Surrogate-model predictions for known or invented materials (not simulated directly):

We ran ML-r²SCAN+U on Mn<sub>4</sub>O<sub>5</sub>Zn (space group I-4) and found that its estimated band gap volume deformation potential is -0.1 eV.
We ran ML-r²SCAN+rVV10 on CsPmS<sub>2</sub> (space group R-3m) (remark: 4f levels left out) and found that its estimated band gap volume deformation potential is 2.0 eV.
When S<sub>2</sub>SeY<sub>2</sub> (space group P-3m1) is calculated with ML-r2SCAN, the estimated band gap volume deformation potential is 2.5 eV.
We ran ML-r²SCAN+rVV10 on Br<sub>4</sub>MoO (space group P2<sub>1</sub>/c) and found that its estimated band gap volume deformation potential is 1.2 eV.